Machine-learning estimates for known or invented materials (not first-principles results).

[an ML model of a dielectric-dependent hybrid + SOC] junction between PbZr0.25Ti0.75O3 and PbTiO3, coherently strained to (001)-oriented SrGeO3 (remark: this method failed a lab check): band offset CBM(PbTiO3) − CBM(PbZr0.25Ti0.75O3) = 0.03 eV
[an ML model of a dielectric-dependent hybrid + SOC] junction between β-Al1.5In0.5O3 and β-AlGaO3, coherently strained to (001)-oriented β-Al1.25Ga0.75O3 (remark: this method failed a lab check): band offset CBM(β-AlGaO3) − CBM(β-Al1.5In0.5O3) = 0.26 eV
[an ML model of a dielectric-dependent hybrid + SOC] junction between SrTiO3 and La0.5Y0.5Sc0.75In0.25O3, coherently strained to (001)-oriented KTaO3 (remark: this method failed a lab check): band offset CBM(La0.5Y0.5Sc0.75In0.25O3) − CBM(SrTiO3) = 2.82 eV
[an ML model of a dielectric-dependent hybrid + SOC] junction between β-Ga2O3 and β-Al1.25Ga0.75O3, coherently strained to (001)-oriented β-Ga2O3 (remark: this method failed a lab check): band offset CBM(β-Al1.25Ga0.75O3) − CBM(β-Ga2O3) = 1.09 eV
[an ML model of a dielectric-dependent hybrid + SOC] junction between β-In0.5Ga1.5O3 and β-Al0.25In0.25Ga1.5O3, coherently strained to (−201)-oriented β-AlIn0.5Ga0.5O3 (remark: this method failed a lab check): band offset CBM(β-Al0.25In0.25Ga1.5O3) − CBM(β-In0.5Ga1.5O3) = 0.21 eV
[an ML model of a dielectric-dependent hybrid + SOC] junction between PbZr0.5Sn0.5O3 and LaSc0.5Lu0.5O3, coherently strained to (001)-oriented PrScO3 (remark: this method failed a lab check): band offset CBM(LaSc0.5Lu0.5O3) − CBM(PbZr0.5Sn0.5O3) = 2.76 eV
[an ML model of a dielectric-dependent hybrid + SOC] β-Al0.75In0.25GaO3/β-Al1.25In0.5Ga0.25O3 on β-Ga2O3(010) (remark: this method failed a lab check): band offset CBM(β-Al1.25In0.5Ga0.25O3) − CBM(β-Al0.75In0.25GaO3) = -0.12 eV
[an ML model of a dielectric-dependent hybrid + SOC] β-Al0.75Ga1.25O3/β-Al1.25Ga0.75O3 on β-AlIn0.25Ga0.75O3(001) (remark: this method failed a lab check): band offset CBM(β-Al1.25Ga0.75O3) − CBM(β-Al0.75Ga1.25O3) = 0.48 eV